Machine-learning estimates, not calculations

Ge-I, complex of K substituting for Ge and W at a Ge site / surrogate HSE06 / pair binding energy at total charge +1: 1.59 eV
molybdenite (MoS2) (P63/mmc), N on S's site next to Sn on Mo's site / ML-estimated HSE06 / binding energy (positive if they attract) (N_S(0) + Sn_Mo(-1) → N_S–Sn_Mo(-1)): 0.47 eV
monoclinic HfO2 (P21/c), interstitial Cu and one As atom in place of a host O atom side by side / estimated HSE06 (remark: shallow levels aren't counted) / transition level above valence band (+5/+4): 1.49 eV
zinc-blende GaAs (F-43m), Si-on-Ga substitution adjacent to one Na atom in place of a host Ga atom / estimated HSE06 (remark: shallow levels aren't counted) / transition level below conduction band (0/-1): 1.24 eV
bixbyite In2O3, complex of substitutional Y on the In sublattice and a C atom at an interstitial site / surrogate HSE06 (remark: shallow levels aren't counted) / (+2/+1) level measured from the valence band maximum: 2.37 eV
bixbyite Y2O3, As atom occupying an Y site next to Sn substituting for Y / ML-estimated HSE06 (remark: shallow levels aren't counted) / -1/-3 thermodynamic level (from VBM): 4.37 eV
beta-Si3N4 (P63/m), first-neighbour pair formed by Sc substituting for Si and Al substituting for Si / ML-estimated HSE06 (remark: shallow levels aren't counted) / thermodynamic +1/0 level above the valence band: 0.03 eV
wurtzite GaN (P63mc), Ge on Ga's site next to interstitial Mn / ML-estimated HSE06 (remark: shallow levels aren't counted) / +2/+1 charge-state transition energy above the VBM: 1.8 eV
β-Ga2O3, interstitial Te atoms in the +2 charge state / ML-HSE06 / hopping barrier for long-range diffusion: 0.64 eV
c-Si, B_Si-N_i complex / ML-HSE06 / neutral-state association energy: 1.73 eV
α-quartz SiO2, interstitial H with charge +1 / ML-predicted r2SCAN / kinetic barrier to long-range diffusion: 0.49 eV
wurtzite AlN (P63mc), Ba on Al's site next to Ga on Al's site / ML-estimated HSE06 / fixed-charge binding energy for Ba_Al(-1) + Ga_Al(0) → Ba_Al–Ga_Al(-1): 0.01 eV
rhombohedral LiTaO3, Bi_int(+1) / ML-predicted HSE06 / rate-limiting migration barrier: 1.51 eV
TaC (Fm-3m), vacancy-mediated Nb diffusion, rock-salt, on Ta's site, paired with a vacancy of Ta / surrogate r2SCAN / hopping barrier for long-range diffusion: 5.08 eV
rhombohedral LaAlO3, substitutional Zr on the Al site paired with Nb at a site normally held by La at nearest-neighbour distance / ML-HSE06 (remark: shallow levels aren't counted) / transition level above valence band (+3/+2): 2.94 eV
rock-salt MgO, single Na interstitial next to Be at a site normally held by Mg / surrogate HSE06 / binding energy (positive if they attract) (Fermi level at mid-gap): 0.49 eV